The following values are all machine-learning estimates of the named functional's results, rather than calculations or measurements. Some random noise has been added.

For the Bi(0001)/LaScO3(010) (orthorhombic perovskite structure) interface after the addition of 2.3 atoms/nm² of F (remark: this method failed a lab check: a work of adhesion's change between two substrates), the estimated r2SCAN+rVV10 relaxed separation work (lower of the values for leaving the impurity on the film or on the substrate) is 0.76 J/m2.
As for interstitial S bound to the Ga3V complex in Ge (Fd-3m), the sequential binding energy (energy with which the preformed neutral cluster holds one further neutral interstitial) with estimated HSE06 comes out at 5.1 eV.
The short answer is that the estimated r2SCAN film-substrate work of separation (including relaxation, with the impurity remaining on the surface where it is more stable) for the interface between V(110) and paratellurite-type TeO2(101) containing a sheet density of 2.3e14 O atoms per cm² (remark: not checked against measurements) is 3.96 J/m².
Density functional theory with estimated HSE06 puts the interstitial detachment energy (cost of moving the added interstitial far from the cluster, all species neutral) for the Cr_i defect held at the Si3V cluster in germanium at about 4.0 eV.
Estimated pair binding energy (neutral charge states, negative if unbound) for the Ta-on-Si substitution next to Cu substituting for Si in SiGe (F-43m) (estimated HSE06): 1.3 eV.
Method: estimated r2SCAN+rVV10; property: work of separation after relaxation; structure: the Pt(001)/rutile-type IrO2(110) stack with B at 0.69 monolayer coverage between the layers (remark: this method has passed no lab check, and failed one on pairs that react); value: 3.3 J/m².
For the Sn4V cluster in silicon after capturing interstitial B, the capture energy (drop in energy on adding one neutral interstitial to the neutral cluster) expected from estimated HSE06 is 4.77 eV.
Note that the estimated r2SCAN+rVV10 interfacial work of separation for the interface between Ag(111) and Sr-ended orthorhombic perovskite-type SrHfO3(010) containing 2.5 atoms/nm² of Cl (remark: this method failed a lab check: a work of adhesion's change between two substrates) is 0.7 J/m².
[estimated HSE06] The defect-defect binding energy for a pair of adjacent defects in SiGe (F-43m) comprising a single Mn atom replacing Si and a vacancy left by a missing Si atom (remark: all defects neutral) is 1.02 eV.
The estimated r2SCAN functional places the segregation energy per atom (most stable interface position minus a position inside the semiconductor) for one C atom in an interstitial position at the plane of contact between YGa6 and Si(001) (remark: an idealized interface) at -3.1 eV.
Note on Au(111) bonded to Ta-ended Ta2N(0001) (ε-Fe2N structure) with 8.3e14 H atoms per square centimetre in between (remark: not checked against measurements): work of separation (relaxed, with the impurity staying on whichever surface gives the lower energy) with estimated r2SCAN is about 2.03 J/m2.
Based on estimated r2SCAN, the work of separation for the Rh(001)/CaF2(111) (fluorite structure) boundary decorated with H at a coverage of 0.40 ML (remark: not checked against measurements) is estimated at about 0.1 J/m².
We report the estimated HSE06 defect-pair binding energy for a defect pair in zinc-blende CdTe with Sr at a site normally held by Cd next to one Zr atom in an interstitial position (remark: all defects neutral) as 1.1 eV.
Question: For H on the Ge sublattice and one Cd atom in place of a host Ge atom in adjacent positions in the SiGe lattice, what is the pair binding energy (neutral charge states, negative if unbound) in estimated HSE06? Answer: 1.20 eV.
Turning to the vacancy-dopant cluster SnMgV in Ge (Fd-3m), the estimated HSE06 total association energy (energy released when the vacancy and all dopants come together, all species neutral) amounts to 2.33 eV.
The table lists the estimated HSE06 total binding energy (fully separated minus clustered, neutral charge states throughout) for a vacancy whose nearest neighbours include two Zn and one In in silicon as about 5.3 eV.
Estimated dopant segregation energy for the O_i defect at the interface of Pb on SiGe(110) (remark: an idealized interface) (estimated r2SCAN): about -1.1 eV.
Note on the ZrSi2 (C49)/SiGe(001) interface with the F_i defect (remark: an idealized interface): bulk-to-interface segregation energy with estimated r2SCAN is about -1.4 eV.
